Estimates for ideal, clean interfaces

Q: What does surrogate r2SCAN+rVV10 give for a NdZn(110)/TiN(100) stack?
A: The work of separation W$_{sep}$ is 1.67 J/m².

Q: What does surrogate r2SCAN+rVV10 give for a ScRh$_3$(111)/RuSb$_2$(101) stack (remark: this method failed a lab check: work of separation)?
A: The work of separation W$_{sep}$ is 3.06 J/m².